At the ML-r2SCAN+rVV10 shifted to the HSE06 gap level, Tl<sub>3</sub>La<sub>2</sub>BiS<sub>6</sub> (C2/m) shows a birefringence at long wavelengths of 0.024.